the interface of β-AlGaO3 with β-(Al0.75Ga0.25)2O3 grown on β-Ga2O3(010) was studied in an ML model of a dielectric-dependent hybrid+SOC (remark: this method failed a lab check), where its conduction band step from β-AlGaO3 to β-Al1.5Ga0.5O3 equals 0.38 eV.
Within an ML model of a dielectric-dependent hybrid+SOC, the interface of β-Al0.5In0.5GaO3 with β-(Al0.25Ga0.75)2O3 grown on β-Al0.25In0.25Ga1.5O3(010) (remark: this method failed a lab check) is found to have a conduction band step from β-Al0.5In0.5GaO3 to β-Al0.5Ga1.5O3 of 0.52 eV.
Within an ML model of a dielectric-dependent hybrid+SOC, Sr0.5Pb0.5SnO3/KTa0.5Nb0.5O3 on BiScO3(001) (remark: this method failed a lab check) is found to have a conduction band step from Sr0.5Pb0.5SnO3 to KTa0.5Nb0.5O3 of -0.56 eV.
Within an ML model of a dielectric-dependent hybrid+SOC, the interface of PbTiO3 with YSc0.5Lu0.5O3 grown on KTaO3(001) (remark: this method failed a lab check) is found to have a conduction band step from PbTiO3 to YSc0.5Lu0.5O3 of 3.51 eV.
Within an ML model of a dielectric-dependent hybrid+SOC, K0.5Ag0.5TaO3/BiInO3 on SrSnO3(001) (remark: this method failed a lab check) is found to have a conduction band step from K0.5Ag0.5TaO3 to BiInO3 of 0.54 eV.
Within an ML model of a dielectric-dependent hybrid+SOC, β-AlGaO3/β-Al1.5In0.5O3 on β-Al0.25Ga1.75O3(−201) (remark: this method failed a lab check) is found to have a conduction band step from β-AlGaO3 to β-Al1.5In0.5O3 of 0.11 eV.
Within an ML model of a dielectric-dependent hybrid+SOC, the interface of NaTa0.25Nb0.75O3 with PbZrO3 grown on NdScO3(001) (remark: this method failed a lab check) is found to have a conduction band step from NaTa0.25Nb0.75O3 to PbZrO3 of 0.82 eV.
the interface of BaSn0.5Ti0.5O3 with NaTaO3 grown on LaScO3(001) was studied in an ML model of a dielectric-dependent hybrid+SOC (remark: this method failed a lab check), where its conduction band step from BaSn0.5Ti0.5O3 to NaTaO3 equals -0.69 eV.
Within an ML model of a dielectric-dependent hybrid+SOC, the interface of SrHfO3 with LaGaO3 grown on SrTiO3(001) (remark: this method failed a lab check) is found to have a conduction band step from SrHfO3 to LaGaO3 of -0.30 eV.
Within an ML model of a dielectric-dependent hybrid+SOC, the interface of SrGeO3 with Na0.5Ag0.5TaO3 grown on K0.5Na0.5NbO3(001) (remark: this method failed a lab check) is found to have a conduction band step from SrGeO3 to Na0.5Ag0.5TaO3 of 1.59 eV.
Within an ML model of a dielectric-dependent hybrid+SOC, PbHf0.75Ge0.25O3/CaGeO3 on CaTiO3(001) (remark: this method failed a lab check) is found to have a conduction band step from PbHf0.75Ge0.25O3 to CaGeO3 of -0.08 eV.
Within an ML model of a dielectric-dependent hybrid+SOC, the interface of CaSnO3 with CaTiO3 grown on SrTiO3(001) (remark: this method failed a lab check) is found to have a conduction band step from CaSnO3 to CaTiO3 of -0.50 eV.